Properties predicted by machine learning for known or invented materials (not first-principles results).

- SrFe(SeO3)2 in I4/m, at 300 K: ML-r2SCAN 100 × κ_C/(κ_P + κ_C) 23.2